ML estimates for known or invented materials (not first-principles results).

ML-r2SCAN run on BaLaAgSeS2 (Cmcm, orthorhombic) finished: static dielectric constant = 14.7
an ML model of a dielectric-dependent hybrid + SOC run on Ba0.5Ca0.5Sn0.5Ti0.5O3/PbTi0.25Ge0.75O3 on SrTiO3(001) (remark: this method failed a lab check) finished: conduction band lineup (PbTi0.25Ge0.75O3 measured from Ba0.5Ca0.5Sn0.5Ti0.5O3) = -1.18 eV